Estimates, from a fitted model

Columns: ML-estimated electron affinity [eV]; ML-estimated Debye temperature θ_D [kelvins]; ML-estimated formation enthalpy [eV/atom]; ML-estimated thermal conductivity k [W/(m K)]
Ti2SiSe4S2 | 5.19 235 -1.1 2.0
BaAs0.5Cd2P1.5 | 2.88 259 -0.74 2.6
HgS3W | 4.55 170 -0.45 1.5
BaAg2SiS4 | 3.51 223 -1.1 0.54
GaRb6Sb3 | 1.61 134 -0.54 0.59
Sr3N2 | 1.62 292 -0.70 2.4
H4Ca2Mg(SiN3)2 | 0.20 606 -1.0 3.4
Li2H6C6BrN9 (Pnma) | 2.50 275 -0.01 1.9
P0.46N0.46Te (P-6m2) | 4.18 167 0.02 3.1
CsRb2TbSb2 | 0.92 127 -0.74 0.63
BaSiAg2O4 | 3.49 269 -2.1 1.2
NaSr4C3I3N6 | 1.45 229 -1.1 1.1
MnGeS2 | 3.75 296 -0.66 1.9
SnH7C11Br3N16 | 3.61 214 0.21 2.1
Sr3Gd2S6 | 2.72 270 -2.4 1.4
P3H5SeC2N4Cl4 (P2_1/c) | 3.06 208 -0.31 1.6
Br9K5Os | 4.20 129 -1.5 0.63
SnF6MgI3N3 | 4.28 167 -1.4 1.2
CaCSNCl | 2.31 279 -1.2 1.8
Cs5ZrF9 | -0.78 188 -3.4 0.76
Zn3C14H8N10S6 | 3.13 233 0.07 2.3
SrMgIn2Si2N6 | 2.68 506 -0.9 4.5
Ru0.99Nb0.01Se1.96 | 4.15 402 -0.58 10
GeH6CBr3N (Pm-3m) | 3.33 181 -0.42 1.0